Neither calculated nor measured, every value below is a machine-learned model's estimate of what the named method would find. Some random noise has been added.

For interstitial scandium at the Ge (110) face beneath a layer of C49-TiSi2 (C49) (remark: an idealized interface), the interfacial segregation energy at the ML-r2SCAN meta-GGA level of theory is -2.4 eV.
Result for niobium at an interstitial site trapped by a vacancy with one In on neighbouring lattice sites in Si, ML-HSE06 hybrid DFT level, sequential binding energy (energy with which the preformed neutral cluster holds one further neutral interstitial): about 2.4 eV.
The ML-HSE06 hybrid DFT prediction for the pair binding energy (positive means attraction) for neutral defects of Mn on the Zr site next to a B interstitial defect in monoclinic zirconium(IV) oxide is 5.00 eV.
If ML-HSE06 hybrid DFT is used for a vacancy decorated with three S and one In on adjacent substitutional sites in diamond-cubic germanium, the resulting total neutral-cluster binding energy is 6.8 eV.
We report the ML-HSE06 hybrid DFT binding energy of the complex (neutral pair from neutral constituents, isolated defects minus complex) for Ag_{Ge}–Ag_{Ge} in Ge as 0.8 eV.
In ML-HSE06 hybrid DFT, the complex binding energy (isolated defects minus complex) for neutral pair from neutral constituents associated with the complex formed by B incorporated on the Si sublattice and Ni incorporated on the Ge sublattice in zinc-blende Si0.5Ge0.5 (ordered alloy phase) is -0.45 eV.
With exchange and correlation described by ML-r²SCAN+rVV10, the relaxed film-substrate work of separation for the Ni (111)/α-silicon nitride-structured Si3N4 (0001) junction incorporating an amount of manganese equivalent to 3/4 ML (remark: this method failed its lab check) is about 3.13 J/m².
For a system consisting of Ta2C (01-12) covered first with sulfur at a dose of 8.0e14 cm^-2 and then with Ce (001) (remark: this method has passed no lab check, and failed one on pairs that react), the ML-r²SCAN+rVV10 relaxed work of adhesion is 2.5 J/m².
As for Cu (111) on ZrO2-terminated BaZrO3 (001) with 1.1e15 chlorine atoms per square centimetre where the two meet (remark: not checked against measurements), the relaxed work of separation (cost per unit area of detaching the film, with the impurity on the more favourable face) with ML-r2SCAN meta-GGA comes out at about 0.3 J/m².
For Ir (111) deposited over chlorine at a coverage of 0.11 ML on B-terminated VB2 (0001) (remark: not checked against measurements), the relaxed work of separation expected from ML-r2SCAN meta-GGA is 1.1 J/m².
At the ML-HSE06 hybrid DFT level, the binding energy of the added interstitial for a single Sn3V defect in Si-I with a single ruthenium interstitial attached (remark: all defects neutral) is 1.9 eV.
The table lists the ML-HSE06 hybrid DFT association energy for neutral pair from neutral constituents (positive = bound) for C at the Si position next to W at the Ge position in zincblende SiGe (long-range-ordered alloy) as 0.55 eV.
The segregation energy (energy change on moving the dopant from inside the semiconductor to its most stable interface site) for an interface between La5Si3 (relaxed from COD 1531377) and Ge (111) containing nitrogen at an interstitial site (remark: an idealized interface), according to ML-r2SCAN meta-GGA, is -3.1 eV.
The binding energy E_b for neutral pair from neutral constituents (positive means attraction) obtained with ML-HSE06 hybrid DFT for a Fe_Si-Li_i pair in zinc-blende Si0.5Ge0.5 (ordered alloy structure) is about 1.6 eV.
With exchange and correlation described by ML-r2SCAN meta-GGA, the interfacial segregation energy for an extra nitrogen atom between lattice sites at the boundary between Si (100) and a film of a-Al2Ti2O7 (remark: an idealized interface; a learned potential made the glass) is -1.13 eV.
ML-r2SCAN meta-GGA predicts the film-substrate work of separation (including relaxation, with the impurity remaining on the surface where it is more stable) for the interface between Rh (111) and LaPO4 (010) containing carbon at a coverage of 2/3 ML (remark: not checked against measurements) to be about 0.2 J/m².
Estimated binding energy (positive if they attract) (between neutral defects) for a Li–Fe defect pair (Li_i–Fe_i) in wurtzite zinc(II) oxide (P63mc) (ML-HSE06 hybrid DFT): 0.80 eV.
Here the binding energy (positive if they attract) (between neutral defects) for the complex formed by interstitial B and interstitial N in bixbyite In₂O₃ (Ia3̄) is given by ML-HSE06 hybrid DFT as 2.79 eV.
